Approximate values: calculated results with some random noise added.

If approximate hybrid DFT (HSE06) is used for S on O's site next to Zn on Ga's site in beta-Ga2O3 (C2/m), the resulting charge-state transition level (+1/-1) under the CBM is about 1.9 eV.
Result for the Si0.75Ge0.25/Si(110) heterointerface (remark: the alloy is an ordered stand-in), approximate DFT (r2SCAN) level, conduction-band offset (Si0.75Ge0.25 minus Si): -0.06 eV.
The predicted valence-band offset (In0.1875Al0.8125As minus GaAs) for the In0.1875Al0.8125As/GaAs interface grown on GaAs(001), using approximate HSE06 + spin-orbit coupling, is about -0.24 eV.
Our approximate DFT (r2SCAN) estimate of the change in the band offsets of Si0.5Ge0.5 relative to Si for interstitial O at the Si0.5Ge0.5/Si(110) interface (1.19×10¹⁴ atoms/cm²) (remark: the alloy is an ordered stand-in) is about -0.01 eV.
Approximate DFT (r2SCAN) free energy change per solute atom on segregation from the bulk to grain boundaries for Cu in Pd at 750 K: 0.07 eV.
In the approximate hybrid DFT (HSE06) description of the (Sr_La–N_O) defect complex in rhombohedral LaAlO3 (R-3c) (remark: the host may rearrange around N_O–Sr_La(+1)), the metastable charge-state transition level (+1/0) under the CBM is 3.93 eV.
In this work, the shift of the VBO and CBO (In0.5Al0.5As − In0.5Ga0.5As) for O_As at the In0.5Al0.5As/In0.5Ga0.5As(001) interface (1.44×10¹⁴ atoms/cm²) at the approximate hybrid DFT (HSE06) level is 0.03 eV.
The approximate r2SCAN+rVV10 with HSE06 band edges functional places the valence-band offset (WTeSe minus PtTeS) for a bilayer with PtTeS on top of WTeSe (remark: unreliable, as it has next to no gap; this method failed a lab check: barrier for holes) at 1.0 eV.
Within approximate HSE06 + spin-orbit coupling, the valence-band offset (Cd0.625Mg0.375Te minus CdTe) for Cd0.625Mg0.375Te/CdTe on CdTe(110) comes to about -0.12 eV.
Entry for the Fm-3m NaI(110)/C2/m BaBiO3(111) heterojunction: approximate r2SCAN+rVV10 with HSE06 band edges conduction-band offset (NaI minus BaBiO3) = about 3.03 eV.
When Sb for Si in plane 3 (site 1, with 4 Si as neighbours) at a contact of amorphous Ti0.50Si0.50 on Si, sample 7 is treated with approximate r2SCAN (VASP, relaxed, spin orbit: False), the E_seg (bulk → site) is about 0.02 eV.
Approximate r2SCAN+rVV10 work of interfacial separation for Cmcm ZrSi2(001) on a R-3c In5Cl9(01-12) substrate (remark: this method failed a lab check: work of separation): about 0.77 J/m2.
Estimated E_bind for neutral defects (energy cost of separating the pair) for the (Ti_Si–Al_Si) defect complex in 4H-SiC (remark: a level of Al_Si(0) may be missing) (approximate hybrid DFT (HSE06)): about 0.06 eV.
Approximate hybrid DFT (HSE06) | tin occupying germanium or silicon sites at the interface of silicon grown on (001)-oriented Si0.75Ge0.25 (1.66×10¹⁴ atoms/cm²) (remark: the alloy is an ordered stand-in) | shift of ΔEv and ΔEc (Si − Si0.75Ge0.25) | 0.0 eV
In this work, the metastable charge-state transition level (-1/-2) under the CBM for C on O's site next to Ti on Hf's site in HfZrO4 (Pc, an ordered alloy) at the approximate hybrid DFT (HSE06) level is 3.23 eV.
Note that the approximate r2SCAN+rVV10 with HSE06 band edges valence-band offset (RuAl2 minus CaP) for the Fddd RuAl2(111)/P-62m CaP(10-10) heterojunction is 0.41 eV.
What does approximate HSE06 + spin-orbit coupling give for the valence-band offset (In0.5625Al0.4375As0.875Sb0.125 minus In0.5625Al0.4375As0.5625P0.4375) of the In0.5625Al0.4375As0.875Sb0.125/In0.5625Al0.4375As0.5625P0.4375 interface grown on InP(001)? 0.3 eV.
Modelling Pm-3m CoGa(110) on a Cm AlGa3N4(010) [wurtzite (11-20)] substrate (remark: this method failed a lab check: work of separation) with approximate r2SCAN+rVV10, one finds that the work of interfacial separation is 1.59 J/m2.
